Surrogate-model predictions

1. cubic diamond (carbon), carbon self-interstitial complexed with a substitutional indium dopant (Cᵢ–In_C): ML-estimated hybrid DFT (HSE06) (remark: shallow levels aren't counted) transition level below conduction band (-1/-2) 0.91 eV
2. alpha-aluminum oxide, titanium at the aluminum position complexed with niobium at the aluminum position (TiAl–NbAl): estimated hybrid DFT (HSE06) (remark: shallow levels aren't counted) transition level below conduction band (-2/-3) 0.11 eV
3. alpha-quartz germania, sulfur at the oxygen position complexed with fluorine at the oxygen position (SO–FO): surrogate hybrid DFT (HSE06) (remark: shallow levels aren't counted) transition level below conduction band (+2/+1) 4.67 eV
4. 4H-silicon carbide, indium at the silicon position complexed with arsenic at the silicon position (InSi–AsSi): ML-hybrid DFT (HSE06) (remark: shallow levels aren't counted) transition level below conduction band (+1/0) 3.12 eV
5. ZnTe (F-43m), Fe on Zn's site next to Nb on Zn's site: surrogate hybrid DFT (HSE06) (remark: shallow levels aren't counted) transition level below conduction band (0/-1) 0.42 eV
6. ZnO (zinc(II) oxide), titanium at the zinc position complexed with silver at the zinc position (TiZn–AgZn): surrogate hybrid DFT (HSE06) (remark: shallow levels aren't counted) transition level below conduction band (+2/+1) 2.21 eV
7. baddeleyite (zirconium dioxide), sodium in an interstitial position complexed with beryllium in an interstitial position (Naᵢ–Beᵢ): surrogate hybrid DFT (HSE06) (remark: shallow levels aren't counted) transition level below conduction band (+3/+1) 1.14 eV
8. InP (indium(III) phosphide), nickel in an interstitial position complexed with nitrogen at the phosphorus position (Niᵢ–N_P): ML-hybrid DFT (HSE06) (remark: shallow levels aren't counted) transition level below conduction band (+1/0) 1.04 eV
9. β-silicon nitride, sulfur at the nitrogen position complexed with hafnium at the silicon position (SN–HfSi): surrogate hybrid DFT (HSE06) (remark: shallow levels aren't counted) transition level below conduction band (+1/0) 1.97 eV
10. monoclinic hafnia, phosphorus at the oxygen position complexed with aluminum at the hafnium position (PO–AlHf): ML-predicted hybrid DFT (HSE06) (remark: shallow levels aren't counted) transition level below conduction band (+6/+4) 4.48 eV
11. α-quartz silicon dioxide (P3₂21), copper in an interstitial position complexed with germanium at the silicon position (Cuᵢ–Ge_Si): ML-hybrid DFT (HSE06) (remark: shallow levels aren't counted) transition level below conduction band (+1/-1) 2.76 eV
12. 2H-tungsten disulphide (P6₃/mmc), potassium in an interstitial position complexed with copper in an interstitial position (Kᵢ–Cuᵢ): ML-predicted hybrid DFT (HSE06) (remark: shallow levels aren't counted) transition level below conduction band (+2/+1) 0.63 eV
13. molybdenite (molybdenum disulphide) (P6₃/mmc), titanium at the molybdenum position complexed with titanium at the molybdenum position (TiMo–TiMo): ML-estimated hybrid DFT (HSE06) (remark: shallow levels aren't counted) transition level below conduction band (-1/-2) 0.93 eV
14. GaP (gallium(III) phosphide), nitrogen in an interstitial position complexed with selenium at the phosphorus position (Nᵢ–Se_P): ML-hybrid DFT (HSE06) (remark: shallow levels aren't counted) transition level below conduction band (+1/0) 1.83 eV
15. bixbyite scandia, oxygen vacancy complexed with boron at the scandium position (VO–BSc): ML-predicted hybrid DFT (HSE06) (remark: shallow levels aren't counted) transition level below conduction band (0/-1) 0.62 eV
16. InGaZnO4 (P2/m), Hf on Zn's site next to Sn on Ga's site, an ordered alloy: ML-hybrid DFT (HSE06) (remark: shallow levels aren't counted) transition level below conduction band (+3/+1) 0.02 eV